Estimated by a model fitted to DFT

We ran estimated HSE06 on a complex of a La_In substitution and Ni substituting for In in bixbyite In2O3 (remark: shallow levels aren't counted) and found that its transition level above valence band (0/-1) is 1.3 eV.